Estimated by a model fitted to DFT

hexagonal WC(10-10) on a hexagonal Co(10-11) substrate | estimated r2SCAN+rVV10 | work of separation: 4.98 J/m²
orthorhombic YSi(010) on a hexagonal NbN(10-12) substrate | estimated r2SCAN+rVV10 | work of separation: 2.81 J/m²
AgMg(110)/LiF(001) (rock salt type) | estimated r2SCAN+rVV10 (remark: this method failed a lab check: a work of adhesion's change between two substrates) | work of separation: 0.48 J/m²
cubic ZnS(110) on an orthorhombic Bi<sub>2</sub>S<sub>3</sub>(100) substrate | estimated r2SCAN+rVV10 | work of separation: 0.41 J/m²
I41/amd YSi2(001) on I4/mcm W2B(001) | estimated r2SCAN+rVV10 | work of separation: 5.51 J/m²
Pnma HfSi(001) on Fm-3m Ni(100) | estimated r2SCAN+rVV10 | work of separation: 3.6 J/m²
hexagonal YCu<sub>5</sub>(0001) on an orthorhombic PdSi(101) substrate | estimated r2SCAN+rVV10 | work of separation: 2.96 J/m²
cementite-type Cr<sub>3</sub>C(001) on a tetragonal TiAl<sub>3</sub>(112) substrate | estimated r2SCAN+rVV10 | work of separation: 4.47 J/m²
cubic LaB<sub>6</sub>(111) on a face-centered cubic Pt(111) substrate | estimated r2SCAN+rVV10 | work of separation: 3.42 J/m²
bct In(110) on a tetragonal CoPt(001) substrate | estimated r2SCAN+rVV10 | work of separation: 2.9 J/m²
Pm-3m YAg(110) on Fm-3m Ag(110) | estimated r2SCAN+rVV10 | work of separation: 2.31 J/m²
P6422 TaSi2(10-10) on I-4 Ni3P(101) | estimated r2SCAN+rVV10 | work of separation: 3.88 J/m²